Estimates, from a fitted model

# ML-estimated Vickers hardness [GPa]; ML-estimated formation enthalpy [eV atom⁻¹]; ML-estimated melting temperature [K]
CrRuCe | 4.38, -0.23, 1380
CaAl6 | 2.96, -0.16, 1061
ScNi2In3 | 4.41, -0.42, 1281
Hf0.12Nb0.88B2 | 24.7, -0.77, 3279
Hf2Ru3 | 6.0, -0.53, 2169
Sc2Ir4Pd2Si | 8.7, -0.87, 1958
Co1.5Mn0.5PtGe | 4.77, -0.34, 1294
Er2Be17 | 11.1, -0.20, 1990